Surrogate-model predictions

surrogate HSE06 gives a complex of W on the Al sublattice and Ti occupying one Al site at nearest-neighbour separation in wurtzite AlN a charge-neutral pair binding energy of 0.62 eV. surrogate HSE06 gives B on Zr's site next to Sb on Hf's site in HfZrO4 (Pc) (an ordered alloy) an energy gain upon B_Zr(-3) + Sb_Hf(-1) → B_Zr–Sb_Hf(-4) of 0.21 eV.